Crystal  Symmetry  Functional  Hydrostatic bulk modulus [GPa]
Nb₂Sm₃Ga  No. 194  ML-r2SCAN  70
Ca₁₀Hf₂Ti₂Zn₆Sb₆O₁₅  No. 2  ML-r2SCAN  77
RbCdNO₄  No. 4  ML-r2SCAN  28
YRh(BO₃)₂  No. 148  ML-r2SCAN  172
MgPd2Cu  P4/mmm  ML-r2SCAN  136
H₃AlO₃  No. 12  ML-r2SCAN  61
NbZn₂P  No. 123  ML-r2SCAN  142
Ba3Ag2In4  C2/m  ML-r2SCAN  32
Sb₄Bi₂AsBr  No. 10  ML-r2SCAN+rVV10  31
Ho2Ga24Si2S2O41  Cm  ML-r2SCAN  166
LiBi₂Ir₂O₉  No. 6  ML-r2SCAN  104
Ni₂SnSe₃  No. 164  ML-r2SCAN+rVV10  58